1. NaSi3As3 (P63/m), As vacancy: ML-HSE (remark: further charges may be stable) transition level above valence band (+1/0) 0.62 eV
2. V(110)/TiSi-terminated Ti5Si3(10−11) interface: ML-r2SCAN+rVV10 (remark: this method failed a lab check) work of separation 4.25 J/m²
3. SrAs2O6 (#162): ML-GW (G₀W₀@r2SCAN) predicted band gap 6.63 eV
4. film of body-centered cubic Mo(110) on monoclinic ZrTe3(001): ML-r2SCAN+rVV10 (remark: this method failed a lab check) work of separation 2.01 J/m²